Estimates, from a fitted model

Columns: ML-estimated lattice constant [nm]; ML-estimated Debye temperature Θ_D [K]; ML-estimated enthalpy of formation ΔH_f [eV/atom]
P-3m1 ZrS1.53Se0.47 | 0.3789 258 -1.71
P4/nmm As2BaCu | 0.4350 263 -0.71
Fm-3m Nd0.8La0.2InAu2 | 0.748 168 -0.71
P6/mmm LuNi6Si6 | 0.6142 504 -0.57
P4/mbm H3PbF7 | 0.748 215 -1.80
Fm-3m Cu2GaMn | 0.5977 298 -0.12
P4/nmm Mn0.1NbCr0.9N | 0.3142 581 -0.82
I4/mmm La3V2C6 | 0.6290 416 -0.39
P-3m1 Cu2P2Zr | 0.3798 377 -0.76
P4/nmm AsFeO3ScSr2 | 0.3929 348 -2.58
I4/mmm Ga3Cr0.54Hf0.46 | 0.4945 339 -0.25
P41212 Pb2S5Sb2 | 0.5979 182 -0.39
R-3m AuCu3Si6 | 0.3901 382 -0.04
P4mm Zn0.0849Ni0.1981Ti0.15SnNb0.567O3 | 0.5781 338 -2.13
Pm-3m Mn3Cu0.51Sn0.49N0.86 | 0.4135 406 -0.22
I4/m Ba2Nd0.89Mn0.11MoO6 | 0.658 373 -2.96